Estimates, from a fitted model

# ML-estimated E_g [eV]; ML-estimated atomic volume [Å³ per atom]; ML-estimated ε_∞; ML-estimated Debye temperature [K]; ML-estimated enthalpy of formation [eV/atom]
CuTbTe (F-43m): 0.8, 23.5, 10.5, 230, -0.98
BiZnCsSe3: 1.4, 31.4, 6.5, 150, -0.82
Ge0.38Sn0.62Bi2Te4: 0.19, 32.1, 35.0, 150, -0.24
Ta2CaP2O11 (Cm): 4.1, 13.44, 3.42, 460, -2.95
CsSnCl2.62Br0.38: 2.6, 34.6, 4.07, 160, -1.59
Co2.23Sc0.77SbO6: 2.4, 10.92, 4.14, 520, -1.98
KIS2O7: 3.3, 16.11, 3.02, 220, -1.43
Bi2.25La0.75PO7: 3.3, 14.49, 4.58, 300, -2.21
MoHfO4: 1.0, 11.47, 5.5, 490, -2.89
NdZn3P3 (P63/mmc): 0.50, 20.0, 12.5, 350, -0.74
La4SrP4O15: 7.0, 13.53, 3.27, 450, -3.42
Cs2AgBi0.28Sb0.72Br6: 2.1, 35.9, 4.94, 140, -1.23
CsSr1.6Ca0.4Nb3O10: 3.4, 14.71, 4.26, 400, -3.04
SnCu2BaO4: 1.9, 15.77, 4.27, 300, -1.69
Cd3TeO6 (tricadmium tellurate): 2.8, 12.94, 3.97, 340, -1.39
SmKSiO4: 6.4, 14.15, 3.12, 440, -3.31
Cd0.94Mg0.06Se: 1.9, 27.8, 6.0, 180, -0.76
CsGeNbS5: 1.9, 26.4, 5.9, 220, -0.98
Cs2SnI5.6Br0.4: 1.3, 44.0, 4.63, 100, -1.09
CaCd5O6: 2.7, 13.19, 4.86, 360, -1.66
BiCeSe2O: 0.40, 23.7, 15.2, 200, -1.80
Al0.05Cd0.9Sb0.1Te0.95: 1.3, 33.3, 7.9, 160, -0.46
SrCuSF0.94In0.06: 3.0, 17.14, 4.69, 330, -2.25
Cs0.03Ga1.97O3: 4.8, 10.62, 3.55, 550, -2.27